At the ML-r²SCAN level, the (210) face of BeN₂Ti (Pna2₁) shows a surface energy γ of 1.79 J/m^2.